Estimated by a model fitted to DFT

- Fm-3m SrCl2(110) on R-3 Ba2BiSbO6(10-14): ML-predicted r2SCAN+rVV10 work of separation 0.82 J/m²
- P41212 Ti5Si4(001) on Pm-3m MgPd(100): ML-predicted r2SCAN+rVV10 work of separation 3.76 J/m²
- TaB2(10-11)/Na3OCl(110) interface: ML-predicted r2SCAN+rVV10 (remark: this method failed a lab check: work of separation) work of separation 0.54 J/m²
- Na(100)/HfN(100) interface: ML-predicted r2SCAN+rVV10 work of separation 0.59 J/m²
- Hf3Si2(100)/Ga2AsP(100) [zincblende (110)] interface: ML-predicted r2SCAN+rVV10 (remark: this method failed a lab check: work of separation) work of separation 2.44 J/m²
- NbP(001)/Th3N4(0001) interface: ML-predicted r2SCAN+rVV10 (remark: this method failed a lab check: work of separation) work of separation 3.1 J/m²
- As(0001)/BiOF(001) interface: ML-predicted r2SCAN+rVV10 (remark: this method failed a lab check: work of separation) work of separation 0.27 J/m²
- TiTc(100)/PdCu3(110) interface: ML-predicted r2SCAN+rVV10 work of separation 3.78 J/m²
- MnPt(110)/GaAs(110) interface: ML-predicted r2SCAN+rVV10 (remark: this method failed a lab check: work of separation) work of separation 1.99 J/m²
- Ir2Si(010)/YIr2(110) interface: ML-predicted r2SCAN+rVV10 work of separation 4.71 J/m²
- Ce(111)/NiSi2(110) (fluorite type): ML-predicted r2SCAN+rVV10 (remark: this method has passed no lab check, and failed one on pairs that react) work of separation 3.02 J/m²
- P63/mcm Zr5Si3(10-10) on R-3c InF3(01-12): ML-predicted r2SCAN+rVV10 (remark: this method failed a lab check: work of separation) work of separation 3.6 J/m²
- P63/mmc Ru(10-11) on Pnma Mg2SiO4(100): ML-predicted r2SCAN+rVV10 (remark: this method failed a lab check: work of separation) work of separation 1.2 J/m²
- Sb2Se3(101)/KTaO3(110) interface: ML-predicted r2SCAN+rVV10 work of separation 0.53 J/m²
- R-3m B13C2(01-12) on F-43m ZnS(110): ML-predicted r2SCAN+rVV10 (remark: this method failed a lab check: work of separation) work of separation 1.96 J/m²
- YGe3(010)/YMg(100) interface: ML-predicted r2SCAN+rVV10 work of separation 3.83 J/m²